Estimates, from a fitted model

For comparison, Eu3 Hg1 Nb2 O9 has an ML-estimated static dielectric constant of 18.
For Ge0.87Zn0.13P2, the room-temperature ML-estimated static dielectric constant is 13.3.
Take the ML-estimated static relative permittivity of Ca2 Eu1 O7 Si2 (space group P-42_1m) to be 9.3.
Regarding Be1 O1 P1 Yb1, its ML-estimated static dielectric constant is 15.3.